Estimates, from a fitted model

For each compound: ML-estimated characteristic Debye temperature [K]; ML-estimated volume per atom [Å^3]; ML-estimated enthalpy of formation from the elements [eV atom⁻¹]; ML-estimated fusion temperature [K]
Y10NiAl3 = 277, 27, -0.34, 1287
YbZn2O2 = 344, 13.6, -2.0, 1613
Dy4Ir0.85Mo0.15Cd = 194, 26, -0.45, 1358
CaWO3 (Pm-3m, no. 221) = 463, 12.0, -2.6, 2065
ZrIn2Ni5 (I4/mmm, no. 139) = 321, 14.2, -0.37, 1486
PrSiLi = 348, 22, -0.61, 1478
PdZn2Al2 = 367, 15.6, -0.46, 1088
NaCu3Mo4Se12 = 203, 22, -0.54, 1015
ZnSi2 = 452, 18.1, 0.00, 983
Cr3GeTi = 519, 13.5, -0.25, 1765
Zn2GeS4 = 317, 21, -0.79, 1314
SrAs4Fe6 = 299, 15.6, -0.34, 1386
YBe13 = 1009, 9.5, -0.18, 1881
YbBiCu4 (F-43m, no. 216) = 211, 16.5, -0.27, 1203
Ti0.96Nb0.04 = 376, 17.6, -0.02, 1757
CuSiNi2 = 395, 11.0, -0.37, 1377
La3CeHg6P12Os4 = 249, 20, -0.63, 1374
Ga0.74Sn0.26Pd = 258, 15.6, -0.61, 1171
GdScAl6 = 455, 18.6, -0.46, 1686
ErH3 = 424, 9.2, -0.62, 1383
KFe2Te3 = 156, 29, -0.46, 1019
F-43m ZrZnNi2Sb2 = 314, 18.4, -0.60, 1374
WCrP2 = 498, 13.5, -0.52, 1782
LaSbPd = 225, 25, -1.2, 1637